Rough figures, taken from calculations and perturbed at random.

For Li on Ga's site next to Zn on Ga's site in β-Ga2O3 (C2/m), we find the approximate PBE0 ε(0/−1) − E_v to be about 1.89 eV.
As for interstitial H adjacent to interstitial O in ordered Hf0.5Zr0.5O2 (Pc, alloy with ordered site occupancy), the ε(−1/−3) − E_v with approximate r2SCAN comes out at 3.6 eV.
Property: ε(+1/0) − E_v; system: a Nb atom occupying a Sn lattice site adjacent to a Zn atom occupying a Sn lattice site in cassiterite (tin dioxide); approximate PBE0 value: about 0.7 eV.
Approximate r2SCAN predicts the ε(+2/+1) − E_v for F on O's site next to Ga on Zr's site in monoclinic ZrO2 (P21/c) (remark: the host may rearrange around F_O–Ga_Zr(+2)) to be about 0.26 eV.
System: a Hf atom occupying a La lattice site adjacent to a Si atom occupying a La lattice site in A-type lanthanum oxide (remark: the host may rearrange around Hf_La–Si_La(+4); the host may rearrange around Hf_La–Si_La(+5)); functional: approximate r2SCAN; ε(+5/+4) − E_v: -0.15 eV.
Q: What is the approximate PBE0 ε(+3/+2) − E_v for a Ga atom occupying an Al lattice site adjacent to an Al vacancy in alpha-alumina (R-3c) (remark: Ga_Al–v_Al(+3) can rearrange into a lower defect; Ga_Al–v_Al(+2) can rearrange into a lower defect; Ga_Al–v_Al can rearrange into a lower defect)? A: about 0.00 eV.
Using approximate r2SCAN, we find that the ε(+3/+2) − E_v for C on Ga's site next to interstitial N in wurtzite GaN (P63mc) is -0.13 eV.
In the approximate HSE06 description of a P atom occupying a Si lattice site adjacent to an Y atom occupying a Zr lattice site in zirconium silicate (ZrSiO4) (I41/amd), the ε(0/−2) − E_v is about 6.04 eV.
If approximate r2SCAN is used for a Ge atom occupying an Y lattice site adjacent to a Ge atom occupying an Y lattice site in cubic yttrium oxide (remark: some electrons of Ge_Y–Ge_Y(-4) may be the host's own; the host may rearrange around Ge_Y–Ge_Y(-4)), the resulting ε(−2/−4) − E_v is about 4.59 eV.
Checked the approximate r2SCAN ε(0/−1) − E_v for a vacancy of Ge next to interstitial F in diamond-cubic Ge (Fd-3m) and got 0.16 eV.
In the case of a C atom occupying an O lattice site adjacent to interstitial Li in β-gallium oxide, the ε(+1/−1) − E_v from approximate r2SCAN is 2.45 eV.
